Surrogate-model predictions for real and hypothetical materials (not first-principles results).

We ran ML-r²SCAN on orthorhombic ordered Ba0.5Sr0.5LaAg2 (Pbam, No. 55) and found that its fraction of daylight transmitted by a 10-nm-thick film is 42.2 %.